Estimates for ideal, clean interfaces

* P63/m Si3N4(10-10) on R-3m KPrS2(0001): ML-r²SCAN+rVV10 work of separation 0.99 J/m²
* La2BiO2(101) on a Ni2Ge(001) substrate: ML-r²SCAN+rVV10 work of separation 1.96 J/m²
* Ag(110) on a BeF2(10-11) substrate: ML-r²SCAN+rVV10 (remark: this method failed a lab check: work of separation) work of separation 0.52 J/m²
* MnPt(001) on a BeTe(100) substrate: ML-r²SCAN+rVV10 (remark: this method failed a lab check: work of separation) work of separation 1.92 J/m²
* NiAl(110) on a NaTaO3(001) substrate: ML-r²SCAN+rVV10 (remark: this method failed a lab check: a work of adhesion's change between two substrates) work of separation 1.06 J/m²
* Fm-3m GdSb(100) on Pmmn Ag3Sn(001): ML-r²SCAN+rVV10 work of separation 1.28 J/m²
* Cd(0001) on a Li3PO4(110) substrate: ML-r²SCAN+rVV10 (remark: this method failed a lab check: a work of adhesion's change between two substrates) work of separation 0.36 J/m²
* BaZrO3(100) on a tetragonal GeO2(110) substrate: ML-r²SCAN+rVV10 work of separation 1.05 J/m²
* I4/mmm MoSi2(001) on P-1 Ca2V2O7(101): ML-r²SCAN+rVV10 (remark: this method failed a lab check: work of separation) work of separation 1.05 J/m²
* Rh(111) on a CaTiO3(100) substrate: ML-r²SCAN+rVV10 (remark: this method failed a lab check: a work of adhesion's change between two substrates) work of separation 1.16 J/m²
* Ca2Ge(100) on a BeSiN2(010) substrate: ML-r²SCAN+rVV10 work of separation 1.71 J/m²
* Cu(111) on a Ca3PN(110) substrate: ML-r²SCAN+rVV10 (remark: this method failed a lab check: work of separation) work of separation 1.12 J/m²
* VP(10-10) on a LiGa(110) substrate: ML-r²SCAN+rVV10 work of separation 1.71 J/m²
* P6/mmm LaZn5(0001) on P63/mmc GaSe(0001): ML-r²SCAN+rVV10 (remark: this method failed a lab check: work of separation) work of separation 0.52 J/m²
* AuSn(10-11) on a NbAs2(001) substrate: ML-r²SCAN+rVV10 work of separation 2.03 J/m²
* Pt2Ge(10-10) on a Cu2HgSiSe4(110) substrate: ML-r²SCAN+rVV10 (remark: this method failed a lab check: work of separation) work of separation 1.25 J/m²